ML estimates (not first-principles results):

Compound, Symmetry, Method, Result
Sr2SnGe, P21/m, ML-r2SCAN, estimated electronic band gap 0.00 eV
CdHgWSeS3, I-42d, "ML-r2SCAN, without spin-orbit coupling, over all directions", average electron effective mass 0.85 mₑ